Machine-learning estimates, not calculations

ML-HSE06 predicts that Ge on the Al site next to Nb on the Al site in wurtzite AlN (space group P63mc) has a fixed-charge binding energy for Ge_Al(+1) + Nb_Al(0) → Ge_Al–Nb_Al(+1) of 0.13 eV. estimated HSE06 predicts that In on Hf's site next to a vacancy of Hf in monoclinic HfO2 has a complex binding energy, In_Hf(0) + v_Hf(+1) → In_Hf–v_Hf(+1) of 0.71 eV. estimated HSE06 predicts that O on Ti's site next to interstitial Na in anatase TiO2 (space group I41/amd) has a binding energy evaluated at mid-gap of 0.69 eV. surrogate HSE06 predicts that the O_i defect immediately neighbouring one Bi atom in place of a host C atom in 4H-SiC has a binding energy (positive if they attract) (Bi_C(+1) + O_i(-2) → Bi_C–O_i(-1)) of 1.76 eV. ML-HSE06 gives a Hf_Si substitution paired with a Re atom occupying a Hf site in hafnon, HfSiO4 a stabilization energy of the pair in Hf_Si(0) + Re_Hf(+1) → Hf_Si–Re_Hf(+1) of 0.47 eV. ML-predicted HSE06 gives the Sn_C substitutional defect directly beside an interstitial N atom in C (space group Fd-3m) a defect-pair binding energy for Sn_C(0) + N_i(0) → Sn_C–N_i(0) of 0.49 eV. ML-HSE06 gives substitutional Cl on the N sublattice paired with O at a N site in wurtzite GaN a binding energy of the neutral pair of 0.27 eV. ML-predicted HSE06 predicts that Be substituting for Al immediately neighbouring one C atom in place of a host O atom in alpha-Al2O3 (space group R-3c) has a binding energy (Fermi level at the conduction band's bottom) of -0.69 eV. estimated HSE06 gives the K_Si-Sc_Si complex in α-quartz SiO2 an energy lowering upon pairing, K_Si(-3) + Sc_Si(-1) → K_Si–Sc_Si(-4) of -1.65 eV. ML-estimated HSE06 gives the first-neighbour pair formed by Ge at a site normally held by Si and substitutional As on the Si site in silicon a defect-pair binding energy for As_Si(+1) + Ge_Si(0) → As_Si–Ge_Si(+1) of -0.01 eV. estimated HSE06 gives As substituting for Mg next to a Hf atom occupying a Mg site in MgO (space group Fm-3m) a binding energy at E_F = the valence band's top of -3.54 eV. surrogate HSE06 predicts that a nearest-neighbor pair of a K interstitial and substitutional As on the Zn sublattice in zincite (ZnO) has a E_B (neutral) of -0.37 eV. estimated HSE06 gives Se on N's site next to Ti on Si's site in beta-Si3N4 (space group P63/m) a charge-conserving binding energy for Se_N(+1) + Ti_Si(0) → Se_N–Ti_Si(+1) of 0.18 eV. ML-predicted HSE06 gives Lu on Ge's site next to interstitial F in alpha-quartz GeO2 a complex binding energy with E_F at the host's own trapped hole's level of 0.56 eV. ML-predicted HSE06 gives the La_Sn-Fe_i pair in litharge-type SnO a binding energy, neutral complex from neutral partners of 1.23 eV. ML-HSE06 predicts that substitutional Mo on the Ga site immediately neighbouring As at a site normally held by Ga in beta-Ga2O3 has a defect-pair binding energy for As_Ga(+1) + Mo_Ga(+1) → As_Ga–Mo_Ga(+2) of -0.14 eV. estimated HSE06 predicts that S at a site normally held by O next to the Nb_Zr substitutional defect in monoclinic ZrO2 (space group P21/c) has a binding energy for Nb_Zr(+1) + S_O(+2) → Nb_Zr–S_O(+3) of -0.22 eV. surrogate HSE06 gives the 1NN complex of one Be atom in place of a host W atom with an extra Se atom between lattice sites in bulk 2H-WSe2 a complex binding energy for total charge -3 of 0.36 eV. ML-HSE06 predicts that Nb on B's site next to Sn on B's site in cubic BN has a binding energy of the neutral pair of 1.54 eV. ML-predicted HSE06 gives As at a site normally held by Ca and one Be atom in place of a host Ca atom on neighbouring sites in fluorite CaF2 a binding energy associated with As_Ca(-2) + Be_Ca(0) → As_Ca–Be_Ca(-2) of 1.04 eV. surrogate HSE06 predicts that substitutional La on the Mo site and one W atom in place of a host Mo atom on neighbouring sites in bulk 2H-MoS2 has a binding energy (positive if they attract) (Fermi level at the valence band's top) of 0.07 eV. ML-predicted HSE06 predicts that a complex of an extra H atom between lattice sites and an extra C atom between lattice sites at nearest-neighbour separation in sinoite (Si2N2O) has a charge-neutral pair binding energy of 3.07 eV. ML-estimated HSE06 gives a nearest-neighbor pair of a Zr_In substitution and a tellurium atom occupying an oxygen site in bixbyite In2O3 a neutral complex dissociation energy of 0.04 eV. ML-estimated HSE06 gives the Cl_Ge-Ga_Ge complex in Ge-I a pair binding energy for a Fermi level at the conduction band's bottom of 0.81 eV.